These calculated values have been blurred a little, so none is exact.

For Bi in place of Ge or Si at the interface of Si0.75Ge0.25 on Si(001) (1.69×10¹⁴ per cm²) (remark: the alloy is an ordered stand-in), the E_seg (from bulk Si) at the approximate HSE06 level of theory is about -0.02 eV.
We consider substitutional B on Ge or Si sites at the Si0.5Ge0.5/Si(110) interface (impurity sheet density 1.19×10¹⁴ cm⁻²) (remark: the alloy is an ordered stand-in), for which the approximate r2SCAN E_seg (from bulk Si) is about -0.24 eV.
If you need the bulk-to-interface segregation energy ΔE_seg (Al0.25Ga0.75N bulk reference) for Sn incorporated on Al or Ga sites at the Al0.25Ga0.75N/GaN(0001) heterojunction interface (impurity sheet density 0.95×10¹⁴ cm⁻²), approximate r2SCAN gives about -0.1 eV.
The bulk-to-interface segregation energy ΔE_seg (Si0.5Ge0.5 bulk reference) that approximate r2SCAN assigns to Si0.5Ge0.5 on Ge(001) with a substitutional Sb impurity (Ge or Si site) at the interface (impurity sheet density 1.55×10¹⁴ cm⁻²) (remark: the alloy is an ordered stand-in) is 0.15 eV.
Approximate r2SCAN | H as an interstitial at the interface of Ge on Si(001) (1.69×10¹⁴ per cm²) | E_seg (from bulk Ge) | about -0.25 eV
The predicted bulk-to-interface segregation energy ΔE_seg (GaP bulk reference) for the bromine interstitial defect at the interface formed by GaP on the (001) face of silicon (impurity sheet density 1.69×10¹⁴ cm⁻²), using approximate HSE06, is about -0.4 eV.
Approximate HSE06 E_seg (from bulk Si) for substitutional Ga on Ge or Si sites at the Si0.75Ge0.25/Si(001) interface (impurity sheet density 1.69×10¹⁴ cm⁻²) (remark: the alloy is an ordered stand-in): -0.22 eV.
For In in place of Al or Ga at the interface of Al0.25Ga0.75As on GaAs(001) (0.78×10¹⁴ per cm²), we find the approximate r2SCAN bulk-to-interface segregation energy ΔE_seg (Al0.25Ga0.75As bulk reference) to be about 0.07 eV.
Applied to substitutional Te on Ge or Si sites at the Si0.5Ge0.5/Si(001) interface (impurity sheet density 1.69×10¹⁴ cm⁻²) (remark: the alloy is an ordered stand-in), approximate r2SCAN gives the E_seg (from bulk Si) as 0.0 eV.
Next is substitutional Sn on Ge or Si sites at the Si0.5Ge0.5/Si(001) interface (impurity sheet density 1.69×10¹⁴ cm⁻²) (remark: the alloy is an ordered stand-in), where approximate r2SCAN puts the E_seg (from bulk Si) at about -0.04 eV.
